Surrogate-model predictions

Compound; Theory; Work of separation [J/m²]
Pm-3m TiIr3(111) on Fd-3m LaPt2(111); estimated r2SCAN+rVV10; 4